Surrogate-model predictions

Crystal  Symmetry  Case  Functional  Remark  Transition level above valence band (+2/+1) [eV]
monoclinic HfO₂  No. 14  Co in an interstitial position adjacent to Fe in an interstitial position  ML-estimated HSE  shallow levels aren't counted  3.25